Estimated by a model fitted to DFT

Task: estimate the ML-r²SCAN+rVV10 result for a Bi2O2S(110)/Au2O3(100) junction.
Answer: work of separation 2.3 J/m²